crystal & space group & system & functional & defect formation energy E$_{form}$ of a closely spaced antisite pair [eV] \\
\hline
Zr$_3$Co$_4$ & No. 148 & Co_Zr + Zr_Co antisite pair, charge: 0 & ML-DFT-r2SCAN & 1.71 \\